# A fitted model's guesses for possibly hypothetical materials (not simulated directly)

amorphous Ge23Si10Te67
functional: ML-r²SCAN+D3
remark: a learned potential made the glass
formation energy: 0.06 eV/atom

amorphous AlSiTaOx (Al:Si:Ta = 46:41:13)
functional: ML-r2SCAN
remark: a learned potential made the glass
formation energy: -2.99 eV/atom

amorphous Te-Mg-O-N (cation ratio Te:Mg = 69:31, N/(N+O) = 0.34)
functional: ML-r2SCAN
remark: a learned potential made the glass
formation energy: -1.34 eV/atom

amorphous Ge23Ga25S38Te14
functional: ML-r²SCAN+D3
remark: a learned potential made the glass
formation energy: -0.36 eV/atom

amorphous Sb–Se (14 at.% Sb and 86 at.% Se)
functional: ML-r²SCAN+D3
remark: a learned potential made the glass
formation energy: 0.03 eV/atom

amorphous Ge–Se–S (18 at.% Ge, 43 at.% Se and 39 at.% S)
functional: ML-r²SCAN+D3
remark: a learned potential made the glass
formation energy: -0.08 eV/atom

amorphous Se85Ti15 oxynitride with 5% N
functional: ML-r2SCAN
remark: a learned potential made the glass
formation energy: -1.60 eV/atom

amorphous Al-Mg-O-N (cation ratio Al:Mg = 65:35, N/(N+O) = 0.14)
functional: ML-r2SCAN
remark: a learned potential made the glass
formation energy: -2.71 eV/atom

amorphous Si-Mg-O-N (cation ratio Si:Mg = 93:7, N/(N+O) = 0.2)
functional: ML-r2SCAN
remark: a learned potential made the glass
formation energy: -2.46 eV/atom

amorphous SiTaAlOx (Si:Ta:Al = 65:18:17)
functional: ML-r2SCAN
remark: a learned potential made the glass
formation energy: -2.94 eV/atom

amorphous Ta53Si42Y5 oxynitride with 6% N
functional: ML-r2SCAN
remark: a learned potential made the glass
formation energy: -2.84 eV/atom

amorphous Sb60La35Ti5 oxide
functional: ML-r2SCAN
remark: a learned potential made the glass
formation energy: -2.45 eV/atom